At the ML-r²SCAN level, tetragonal Y2PtAu3Al4 (No. 115) shows a K_0 of 121 GPa.

At the ML-r²SCAN level, CaCuZnAl (P1) shows a formation energy per atom of -0.3 eV atom⁻¹.

According to ML-r2SCAN+rVV10, orthorhombic Y7Mg8ZnBi7Se30 (No. 36) has a hole effective mass m_p* of 1.4 m_e.

According to ML-r2SCAN+rVV10, the orthorhombic Al5GaRe6Te3Pd5(112) surface (No. 71) has a WF of 4.6 eV.

According to ML-r²SCAN, the TiB2/4H-SiC(0001) contact has an interfacial energy σ of 1.5 J/m2.

At the ML-r²SCAN level, rhombohedral La6TlCo3Ge3S20 (No. 160) shows a r2SCAN electronic dielectric constant of 8.

According to ML-r2SCAN+rVV10, glassy zirconium lanthanum aluminum oxynitride (Zr0.64La0.3Al0.06O0.891N0.619) (remark: a learned potential made the glass) has a ρ of 5.6 g cm⁻³.

According to ML-r2SCAN+rVV10, amorphous aluminum silicon oxynitride (Si/(Al+Si) = 0.43, N/(N+O) = 0.08) (remark: a learned potential made the glass) has an energy of formation of -2.9 eV atom⁻¹.

At the ML-r2SCAN+rVV10 with HSE06 band edges level, Ca2Si(011) on GeAsSe(001) shows a VBO (Ca2Si − GeAsSe) of 1.2 eV.

At the ML-r2SCAN, from the Fermi surface level, filled skutterudite SrRu4P12 shows an average plasma frequency of 1.7 eV.

At the ML-HSE06 level, a K dopant on a Ba site in hexagonal BaO (No. 194) (remark: further charges may be stable) shows an acceptor ionization energy (0/-) of 0.2 eV.

At the ML-HSE06+SOC level, In0.0625Ga0.9375As/Al0.5Ga0.5As0.5625Sb0.4375 on GaAs(001) (remark: this method failed a lab check) shows a VBO (In0.0625Ga0.9375As − Al0.5Ga0.5As0.5625Sb0.4375) of -0.4 eV.

At the ML-r2SCAN with HSE06 band edges level, a Mg dopant on a La site in monoclinic Ba2LaTaO6 (No. 14) (remark: further charges may be stable) shows an acceptor ionization energy (0/-) of 1.0 eV.

According to ML-r2SCAN+D3, glassy Sn0.44Te0.42Si0.14 (remark: a learned potential made the glass) has an estimated bandgap without tail states of 1.1 eV.

According to ML-r²SCAN, the triclinic Li2HfAl4V2O14(101) surface (No. 2) has a valence band maximum below the vacuum level of 6.9 eV.

At the ML-r2SCAN+rVV10 level, the (11-1) surface of AgAlTeS (Cc) shows a specific surface energy of 0.5 J/m2.